Estimates for ideal, clean interfaces

crystal & method & remark & ideal work of separation (W$_{sep}$) [J m-2] \\
\hline
P4/mmm TiAl(110) covered by Cmc2$_1$ MoP$_2$(111) & surrogate r2SCAN+rVV10 & - & 3.2 \\
Pm$\bar{3}$m YbPd(110) covered by P6/mmm SrPd$_5$(11$\bar{2}$1) & surrogate r2SCAN+rVV10 & - & 2.7 \\
P3$_1$21 GeO$_2$(10$\bar{1}$1) covered by Fd$\bar{3}$m LuIr$_2$(100) & surrogate r2SCAN+rVV10 & this method failed a lab check: work of separation & 2.9 \\
Fm$\bar{3}$m Pd(111) covered by P$\bar{6}$m2 MoP(10$\bar{1}$0) & surrogate r2SCAN+rVV10 & - & 4 \\